Values estimated by a neural network for real and hypothetical materials

- tetragonal NaLi₂AsSe₄ (I4̄2m, no. 121): ML-HSE06 estimated energy gap 1.86 eV
- rhombohedral ZnSnF₆(011̄2) on top of cubic C(100): ML-r²SCAN+rVV10 with HSE06 band edges valence band offset of ZnSnF₆ with respect to C -4.03 eV
- monolayer WSi₂N₄ in contact with Ga(010): ML-r²SCAN+rVV10 unrelaxed work of adhesion 0.26 J m⁻²
- CaAu2 (Cmcm): ML-r2SCAN mean linear CTE at 300 K 18.9 ×10⁻⁶ K⁻¹